Estimated by a model fitted to DFT

LiGa(111) deposited on PtTe(0001) was studied in estimated r2SCAN+rVV10, where its ideal work of separation equals 0.83 J/m^2. B-terminated HfB2(0001) (aluminium diboride type) with an AgMg(110) overlayer was studied in estimated r2SCAN+rVV10 (remark: this method has passed no lab check, and failed one on pairs that react), where its ideal work of separation equals 3.1 J/m^2. Within estimated r2SCAN+rVV10, Hf2Si(101) deposited on InGaO3(0001) (remark: this method failed a lab check: work of separation) is found to have an ideal work of separation of 2.85 J/m^2. Within estimated r2SCAN+rVV10, Fm-3m NdSb(100) on P42/mnm MnF2(100) (remark: this method failed a lab check: work of separation) is found to have an ideal work of separation of 1.03 J/m^2. Within estimated r2SCAN+rVV10, Cmcm TiSi2(001) on I41/amd YSi2(001) is found to have an ideal work of separation of 2.09 J/m^2. Within estimated r2SCAN+rVV10, PrPt2(110) deposited on ilmenite-type CaSnO3(10-14) (remark: this method failed a lab check: work of separation) is found to have an ideal work of separation of 2.19 J/m^2. Within estimated r2SCAN+rVV10, P63/mcm Ti5Si3(0001) on P6/mmm LaGa2(0001) is found to have an ideal work of separation of 3.44 J/m^2. Within estimated r2SCAN+rVV10, NdS2(100) deposited on LaSF(101) is found to have an ideal work of separation of 1.38 J/m^2. Fm-3m Yb(110) on Fm-3m Rh(111) was studied in estimated r2SCAN+rVV10, where its ideal work of separation equals 3 J/m^2. Within estimated r2SCAN+rVV10, hexagonal Co(0001) deposited on BaMg2As2(0001) (remark: this method failed a lab check: work of separation) is found to have an ideal work of separation of 1.45 J/m^2. Within estimated r2SCAN+rVV10, TiTe2(0001) deposited on FeAl6(001) is found to have an ideal work of separation of 0.85 J/m^2. fcc Co(110) deposited on In(001) was studied in estimated r2SCAN+rVV10, where its ideal work of separation equals 2.55 J/m^2.